ML estimates for known or invented materials

At the ML model of a dielectric-dependent hybrid + SOC level, the junction between La₀.₅Y₀.₅Al₀.₇₅In₀.₂₅O₃ and LaScO₃ (substrate: SrHfO₃(001)) (remark: this method failed a lab check) shows an electron barrier from the first layer into the second of -0.1 eV.